Estimated by a model fitted to DFT

baddeleyite-type HfO2, C occupying one O site adjacent to Br at a site normally held by O | estimated HSE06 (remark: shallow levels aren't counted) | ε(+1/-1) measured down from the conduction band edge: 2.67 eV
bixbyite In2O3 (Ia-3), Li on In's site next to Si on In's site | ML-estimated HSE06 (remark: shallow levels aren't counted) | charge transition level (+2/+1) below the conduction band minimum: 2.13 eV
zinc-blende GaP, interstitial Ni and Cd occupying one Ga site on neighbouring sites | ML-predicted HSE06 (remark: shallow levels aren't counted) | charge transition level (+1/0) below the conduction band minimum: 1.82 eV
cassiterite (SnO2), complex of a Li atom occupying a Sn site and a Fe atom at an interstitial site | ML-estimated HSE06 (remark: shallow levels aren't counted) | depth of the +1/0 level below the CBM: 1.43 eV